Machine-learning estimates, not calculations

At the ML-r²SCAN+rVV10 level, orthorhombic FeAl3Si2 (110) on top of L12 Ni3Si (111) shows a W_sep of 3.6 J m⁻².
According to ML-r²SCAN+rVV10, tetragonal PdS (001) on top of tetragonal NiF2 (100) has a W_sep of 0.5 J m⁻².
At the ML-r²SCAN+rVV10 level, monoclinic MoO2 (010) on top of fcc Pb (111) shows a W_sep of 0.7 J m⁻².
According to ML-r²SCAN+rVV10, face-centered cubic Ni (111) on top of tetragonal AgInS2 (110) (remark: this method failed a lab check: work of separation) has a W_sep of 1.9 J m⁻².
At the ML-r²SCAN+rVV10 level, P63/mmc Ti(0001) on Pm-3m PdCu3(100) shows a W_sep of 4.7 J m⁻².
According to ML-r²SCAN+rVV10, double perovskite Ca3WO6 (010) on top of cubic RbAu (110) has a W_sep of 0.9 J m⁻².
According to ML-r²SCAN+rVV10, Fm-3m Pt(100) on R-3 BaSnF6(10-10) (remark: this method failed a lab check: work of separation) has a W_sep of 0.4 J m⁻².
At the ML-r²SCAN+rVV10 level, fcc Cu (110) on top of orthorhombic ZnSb (010) (remark: this method failed a lab check: work of separation) shows a W_sep of 1.9 J m⁻².